Formula; Theory; Remark; Work of separation W_sep [J/m^2]
BL NbF4; ML-r2SCAN+rVV10; this method failed a lab check; 0.428
bilayer CdBr2 (space group 166); ML-r2SCAN+rVV10; this method failed a lab check; 0.185